Calculated results with some random noise added

ferroelectric orthorhombic HfO2, hydrogen–oxygen defect pair (H_i–O_i) / approximate HSE06 / binding energy (positive if they attract) (H_i(+1) + O_i(-2) → H_i–O_i(-1)): 0.75 eV